ML estimates for real and hypothetical materials (not calculations)

1. BaCd2V2O8 (space group I41/acd): ML-r2SCAN+U G-modulus 35.6 GPa
2. copper-titanium-niobium-silicon metallic glass (56 at.% Cu, 20 at.% Ti, 9 at.% Nb and 15 at.% Si): ML-DFT (r2SCAN) (remark: a learned potential made the glass) formation energy -0.13 eV atom⁻¹
3. a-Si-B-Zn-Al-O (cation ratio Si:B:Zn:Al = 46:43:6:5): ML-DFT (r2SCAN) (remark: a learned potential made the glass) low-frequency dielectric constant 4.08
4. cubic Laves phase YNi2(100) on a monoclinic Pb2O3(100) substrate: ML-r2SCAN+rVV10 (remark: this method failed a lab check) ideal work of separation (W_sep) 4.00 J m-2